SnS (stannous sulfide) in #63 / ML-HSE06, on the structure from rev-vdW-DF2 / HSE06 electronic dielectric constant: 14.1
CsRbCl2 in Pm-3m / ML-HSE / electronic dielectric constant: 2.39
ScCo$_3$Sr$_6$S$_{12}$ in #5 / ML-HSE / electronic dielectric constant: 6.18
BiCa$_2$SbO$_6$ in #148 / ML-HSE06, on the structure from r2SCAN / electronic dielectric constant: 4.29
As$_2$TeS$_2$ in #12 / ML-r2SCAN and r2SCAN+rVV10 / electronic dielectric constant: 13.8
monoclinic dirubidium molybdate / ML-r²SCAN / r2SCAN-calculated ε$_{inf}$: 2.62
Ga$_4$Cd$_2$Sb$_2$O$_{13}$ in #74 / ML-r²SCAN / r2SCAN-calculated ε$_{inf}$: 3.96
KGaO2 in P63/mmc / ML-r²SCAN / electronic dielectric constant: 3.47
SnAg$_2$OS$_2$ in #14 / ML-r²SCAN / electronic dielectric constant: 7.07
Ca$_5$P$_4$ in #64 / ML-r²SCAN / electronic dielectric constant: 7.74
Ba2GeO4 in I4/mmm / ML-r²SCAN / r2SCAN-calculated ε$_{inf}$: 4.11
CuSe2O7 in P21/c / ML-HSE / electronic dielectric constant: 2.96